ML estimates for real and hypothetical materials:

When a-In45Si23Ga9Te23 is calculated with ML-r2SCAN with HSE06's shift (remark: a learned potential made the glass; this method failed a lab check), the predicted Tauc gap is 0.46 eV.

We ran ML-r2SCAN+rVV10 on amorphous 49SiO2–27ZnO–24GeO2 (mol%) (remark: a learned potential made the glass) and found that its density is 3.29 g/cm³.

We ran ML-r2SCAN with HSE06 band edges on OsO2 on c-BN(110) (remark: this method failed a lab check) and found that its electron barrier is 4.36 eV.

We ran ML-r2SCAN on SrMgF4(021) (Cc, monoclinic) and found that its ionization energy is 8.25 eV.

We ran ML-r2SCAN+rVV10 with HSE06 band edges on W2C(101)/Ba3As2O8(01-12) (remark: this method failed a lab check) and found that its electron barrier is 1.75 eV.

We ran ML-r2SCAN+rVV10 on Ba9Mg2Cu3Sn6Rh3 (Imma) and found that its predicted band gap is 0.00 eV.

When the (011) surface of AgZnBSe3 (I212121) (from the bulk band edges) is calculated with ML-r2SCAN+rVV10, the ionization energy is 5.53 eV.

We ran ML-r2SCAN on CuWO3F2 (P2_1/m, monoclinic) (evaluated at temperature T = 300 K) and found that its isotopically pure lattice thermal conductivity is 3.5 W/(m K).

We ran ML-r2SCAN+rVV10 on monolayer MoSi2N4 in contact with TaS2 and found that its unrelaxed work of separation is 0.32 J/m².

When SrCa2CdS4 (Cmmm, orthorhombic) is calculated with ML-r2SCAN+D4, the bulk modulus is 62 GPa.

We ran ML-r2SCAN on Hf2ZnC (P6_3/mmc, hexagonal) and found that its phonon-limited resistivity at 300 K is 36.8 μΩ cm.

When BaMnPS4 (I-4) is calculated with ML-r2SCAN+rVV10, the mean electron mass is 4.0 m_e.

When Rh2Zr2O7 (Fd-3m) is calculated with ML-r2SCAN, the hole mass is 3.02 m_e.

When YGe(001)/RhSi(111) is calculated with ML-r2SCAN+rVV10 (remark: this method failed a lab check), the work of separation is 2.91 J/m².

We ran ML-r2SCAN on Lu5Si3 on Si(111), with segregated In and found that its interface energy is 0.74 J/m².

We ran ML-r2SCAN+rVV10 on I4/mcm Mo2B(101) on Ia-3 In2O3(110) (remark: this method failed a lab check) and found that its work of separation is 2.85 J/m².

We ran ML-r2SCAN+rVV10 on NiSiTe3 (R-3, rhombohedral) and found that its hole mass is 0.74 m_e.

When a neutral aluminum vacancy defect (Vac_{Al}) in Al5TiN6 (C2/m, monoclinic) (aluminum-rich environment) is calculated with ML-r2SCAN, the defect formation energy is 1.02 eV.

We ran ML-r2SCAN on Co7Pt4Te (I4/mmm, tetragonal) and found that its bulk modulus is 120 GPa.

When Ta3Re2MnSi2B (P-62m, hexagonal) is calculated with ML-r2SCAN, the shear modulus is 142 GPa.

We ran ML-r2SCAN on LaPd3Sn4 (P4/mmm, tetragonal) and found that its shear modulus is 25.4 GPa.

When BaSi6 on 4H-SiC(000-1) is calculated with ML-r2SCAN, the interface energy is 1.16 J/m².

We ran ML-r2SCAN on Sr5ZnAu2 (I4/mcm, tetragonal) and found that its plasma frequency is 2.26 eV.

We ran ML-r2SCAN on Rh2Ni3Al3 (Pbam) and found that its predicted band gap is 0.00 eV.